These calculated values have been blurred a little, so none is exact.

Property: segregation energy at the deepest site; system: the Ru(Si) alloy at 400 K; approximate r2SCAN value: about -1.3 eV.
Approximate r2SCAN puts the segregation energy at the deepest site for N in Pd at 800 K at about -0.7 eV.
As for the W(Tc) alloy at 400 K, the segregation energy at the deepest site with approximate r2SCAN comes out at -1.05 eV.
We report the approximate r2SCAN segregation energy at the deepest site for the Pt(Hg) alloy at 500 K as about -0.81 eV.
Question: For the Ru(Rh) alloy at 900 K, what is the segregation energy at the deepest site in approximate r2SCAN? Answer: -0.17 eV.
Entry for the Rh(W) alloy at 600 K: approximate r2SCAN segregation energy at the deepest site = about -0.16 eV.
For the Mo(Pt) alloy at 500 K, approximate r2SCAN gives the segregation energy at the deepest site as about -1.61 eV.
Approximate r2SCAN | the Ru(Cu) alloy at 700 K | segregation energy at the deepest site | -0.65 eV
For Li-doped hcp-Co at 550 K, the segregation energy at the deepest site at the approximate r2SCAN level of theory is about -0.6 eV.
